# Estimates from a network trained on simulations for real and hypothetical materials

ML-r²SCAN gives BaSrV2O6 (Cm) an isochoric specific heat at 298 K of 0.476 J/(g K).

ML-r2SCAN shifted to the HSE06 gap predicts that NaH3Se2O6 (P21/c) has a Abbe number of 41.1.

ML-r²SCAN predicts that Zr3SiPtAuZn3 (P-6) has a highest plasma frequency of 3.66 eV.

ML-r²SCAN predicts that Sm3Si2GeAu3 (I4/mmm) has a states at Fermi level of 0.283 per eV per atom.

ML-r2SCAN+rVV10 gives CaInAgTeS2 (C2) a hole mass (along c) of 0.91 m_e.

ML-r²SCAN predicts that tetragonal Mg5CuIn4 (P4/mmm) has a daylight through a 10 nm film of 17.9 %.

ML-r²SCAN predicts that orthorhombic La9Zr2Zn5Ga5 (Fmmm) has a transverse sound speed of 2.04 km/s.

ML-r²SCAN predicts that hexagonal Y2Ag6Sn3 (P-62m) has a formation energy with spin-orbit coupling of -0.25 eV/atom.

ML-r²SCAN predicts that trigonal AgPa(PO4)2 (P-3) has a hole density of states mass of 19.3 m_e.

ML-r2SCAN shifted to the HSE06 gap gives Sr2(AsO4)Br (Pbcm) a refractive index at long wavelengths of 1.74.

ML-r²SCAN predicts that tetragonal TiRh5Si (I4/mmm) has a rms Fermi velocity of 4.22 ×10⁵ m/s.

ML-r2SCAN+rVV10 shifted to the HSE06 gap predicts that K2Ca2I3Br3 (R-3) has an efficiency of an ideal solar cell 0.5 μm thick by direct absorption of 0.0 %.

ML-r²SCAN predicts that Sc6Ga2W2Se8S3 (P-43m) (at 300 K) has a four phonon percent of heat carrying phonons scattering of 4.35.

ML-r²SCAN predicts that Ca2Ru7O18 (P-1) has a hole Frohlich coupling of 1.89.

ML-r²SCAN gives monoclinic U6Mn9Zn8Ga3Au6 (Pm) a size of the spin polarisation at Fermi level of 1.1 %.

ML-r2SCAN+rVV10 predicts that orthorhombic InI2 (Pnna) has a magnetic moment of 0.000 μB/atom.

ML-r²SCAN gives tetragonal Ba5RaTbTl3O10 (P4/mmm) a hole mass (in the ab plane) of 0.62 m_e.

ML-r²SCAN gives orthorhombic Zr2Ag3Ga2 (Cmmm) an interband ε2 (3 eV) of 12.6.

ML-r²SCAN predicts that tetragonal AgCuPS4 (I-4) has a zero point energy of 41.7 meV/atom.

ML-r²SCAN gives monoclinic Ba3Si4P6 (P21/m) a total infrared intensity of 5953 km/mol.

ML-r²SCAN predicts that tetragonal AgBaPt2F11 (I4/m) has a zero point energy of 50.6 meV/atom.

ML-r2SCAN+rVV10 predicts that AlAsSe3 (C2/m) has a vibrational free energy (298 K) of -30 meV/atom.

ML-r2SCAN+U shifted to the HSE06 gap predicts that Cr3Sb(AsO4)4 (C2) has a birefringence at 589 nm of 0.079.

ML-r²SCAN gives monoclinic ordered In0.5Ga2.5O4 (C2/m) a cohesive energy with spin-orbit coupling of 4.67 eV/atom.

ML-r²SCAN predicts that tetragonal TiIn2Sn (P4/mmm) has an interband ε2 (1 eV) of 41.5.

ML-r²SCAN gives hexagonal AgNi6Al2 (P-6m2) an absorption of a small sphere in water (400 to 700 nm) of 20.6 μm²/μm³.

ML-r²SCAN predicts that tetragonal Ca5Ge2O (I4/mcm) has a magnetic moment of 0.001 μB/atom.

ML-r²SCAN gives rhombohedral ZrRuC2 (R-3m) a highest phonon frequency of 797 cm-1.

ML-r2SCAN+rVV10 gives monoclinic RhGa15Bi8Ge8 (C2) a density of 6.87 g/cm³.

ML-r2SCAN+rVV10 and r2SCAN predicts that tetragonal Be2Cd3TeS4 (I-4m2) has a largest shear thickness coupling k2 of 1.7 %.

ML-r²SCAN gives Sr2Pt3BiSi4 (P-4m2) a rms Fermi velocity of 6.31 ×10⁵ m/s.

ML-r2SCAN+rVV10 predicts that the HoAs (100)/Mo (100) interface has a contact potential of 0.06 eV.